ML estimates for real and hypothetical materials (not simulated directly):

## CaCoHfO4 in No. 26, (010) surface
ML-r2SCAN+U results
ionization potential (IP): 5.32 eV

## InAlO3 in No. 161, (11-20) surface
ML-r2SCAN+U results
ionization potential (IP): 6.96 eV

## NaZnInP2 in No. 119, (001) surface
ML-r2SCAN+rVV10 results
ionization potential (IP): 3.02 eV

## NaNd3PdS7 in No. 173, (10-10) surface
ML-r²SCAN results
remark: 4f levels left out
ionization potential (IP): 4.80 eV

## YSbO3 in No. 62, (100) surface
ML-r²SCAN results
ionization potential (IP): 5.38 eV

## SmSiO in No. 166, (01-15) surface
ML-r²SCAN results
remark: 4f levels left out
ionization potential (IP): 3.88 eV

## VMoO4·H2O in No. 15, (111) surface
ML-r2SCAN+rVV10 results
ionization potential (IP): 5.00 eV

## PtWO4 in No. 2, (101) surface
ML-r2SCAN+U+rVV10 results
ionization potential (IP): 6.35 eV

## SrZnH4 in I41/a, (112) surface
ML-r²SCAN results
ionization potential (IP): 5.68 eV

## Na2VPN4 in I-4, (103) surface
ML-r2SCAN+rVV10 results
ionization potential (IP): 3.98 eV

## Sr3B2S6 in No. 167, (10-10) surface
ML-r²SCAN results
ionization potential (IP): 5.33 eV

## Cs3InSiAs in No. 46, (010) surface
ML-r2SCAN+rVV10 results
ionization potential (IP): 1.75 eV